Rough figures, taken from calculations and perturbed at random.

Within the approximate r2SCAN approximation, the lowest energy found relative to the nearest pair (charge 0, 4.24 Å apart) for the Y-F pair ($\mathrm{Y_{Hf}}$–$\mathrm{F_{O}}$) in hafnon (HfSiO$_{4}$) takes the value 0.29 eV.
Q: What is the approximate r2SCAN lowest energy found relative to the nearest pair (charge 0, 3.79 Å apart) for Cl on O's site next to Li on Zn's site in wurtzite ZnO (P63mc)? A: about 0.2 eV.
In approximate r2SCAN, the lowest energy found relative to the nearest pair (charge +1, 3.23 Å apart) associated with the Mg-F pair ($\mathrm{Mg_{Zn}}$–$\mathrm{F_{O}}$) in ZnO is 0.14 eV.
Within approximate r2SCAN, the lowest energy found relative to the nearest pair (charge 0, 4.83 Å apart) for the Nb-N pair ($\mathrm{Nb_{Sn}}$–$\mathrm{N_{O}}$) in rutile SnO$_{2}$ (P4$_{2}$/mnm, No. 136) comes to 0.37 eV.
For the lowest energy found relative to the nearest pair (charge +2, 4.71 Å apart) of S on Ge's site next to Si on Ge's site in diamond-cubic Ge (Fd-3m), approximate r2SCAN yields -0.2 eV.
Property: lowest energy found relative to the nearest pair (charge +1, 3.15 Å apart); system: Si on C's site next to vanadium (V, which isn't a vacancy) on Si's site in 4H-SiC (P63mc); approximate r2SCAN value: 0.9 eV.
The value we adopt for the approximate r2SCAN lowest energy found relative to the nearest pair (charge -1, 4.17 Å apart) of a scandium–oxygen divacancy ($\mathrm{V_{Sc}}$–$\mathrm{V_{O}}$) in bixbyite Sc$_{2}$O$_{3}$ is about 1.43 eV.
The entry for Ca on Al's site next to Mg on Al's site in alpha-Al2O3 (R-3c) records the approximate r2SCAN lowest energy found relative to the nearest pair (charge -2, 3.85 Å apart) as about -0.23 eV.
